Estimated by a model fitted to DFT

{"compound": "P-31m CaSb2O6 (10-12) on a P4/nmm BiOF (001) substrate", "method": "ML-r2SCAN+rVV10", "work of separation [J/m²]": 0.77}
{"compound": "Pm-3m PdCu3 (110) on a P6_3/mmc AuSn (10-11) substrate", "method": "ML-r2SCAN+rVV10", "work of separation [J/m²]": 2.56}
{"compound": "P4/mmm TiAl (001) on a P3_121 IrGe4 (10-11) substrate", "method": "ML-r2SCAN+rVV10", "work of separation [J/m²]": 3.85}
{"compound": "Fm-3m Al (111) on a Pm-3m Ca3BiN (110) substrate", "method": "ML-r2SCAN+rVV10", "remark": "this method failed a lab check: work of separation", "work of separation [J/m²]": 0.86}
{"compound": "P6_3/mcm Zr5Al3C (10-10) on a P6_3/mmc MnSb (10-10) substrate", "method": "ML-r2SCAN+rVV10", "work of separation [J/m²]": 2.33}
{"compound": "P6/mmm CoSn (10-10) on a P4/mmm MnPd (001) substrate", "method": "ML-r2SCAN+rVV10", "work of separation [J/m²]": 3.55}
{"compound": "Im-3m Fe (110) on a Pm-3m KHgF3 (100) substrate", "method": "ML-r2SCAN+rVV10", "remark": "this method failed a lab check: work of separation", "work of separation [J/m²]": 2.49}
{"compound": "Fd-3m LaMg2 (111) on a Pm-3m Ti3InN (111) substrate", "method": "ML-r2SCAN+rVV10", "work of separation [J/m²]": 2.49}
{"compound": "P6_3/mmc Mo2GaC (0001) on a Fm-3m ThN (100) substrate", "method": "ML-r2SCAN+rVV10", "work of separation [J/m²]": 2.98}
{"compound": "R-3m Sb (0001) on a Pm-3m Ni3Si (111) substrate", "method": "ML-r2SCAN+rVV10", "work of separation [J/m²]": 1.58}
{"compound": "P-3m1 Ta2C (0001) on an I4_1/amd Sn (110) substrate", "method": "ML-r2SCAN+rVV10", "work of separation [J/m²]": 3.26}
{"compound": "Pm-3m TaIr3 (111) on a P6_3/mmc Ti2InN (0001) substrate", "method": "ML-r2SCAN+rVV10", "work of separation [J/m²]": 5.79}